Task: estimate the ML-DFT-r2SCAN result for Bi1 F1 Mg1 O2 [P4mm].
Answer: sum of infrared (IR) band intensities 3109 km/mol

Task: estimate the ML-r2SCAN+rVV10 result for C7H7VO4Mo [P21/c].
Answer: cohesion energy 5.2 eV/atom

Task: estimate the ML-r2SCAN + spin-orbit coupling result for Cu1 O8 Tm1 V3 Y1 [C2/m].
Answer: linear-in-k valence-band spin-splitting parameter 0.000 eV Å

Task: estimate the ML-r2SCAN+rVV10 result for Ag4 As1 S2 Te2 [C2/m].
Answer: real part ε1 of the complex permittivity for 633 nm light 9

Task: estimate the ML-DFT-HSE06 result for C2 Cd1 Mo1 O6 [R-3].
Answer: predicted direct band gap 3.3 eV

Q: What does ML-DFT-r2SCAN give for Co1 Cr1 Pd1 V1 [Pmmm]?
A: The spin-wave bandwidth is 765 meV.

Q: What does ML-r2SCAN+rVV10 give for La2 Pd1 S5 [P-1]?
A: The calculated density is 4.9 g/cm³.

Task: estimate the ML-DFT-r2SCAN result for Al1 Ga1 Pt1 Rh1 [F-43m].
Answer: cohesion energy 5.2 eV/atom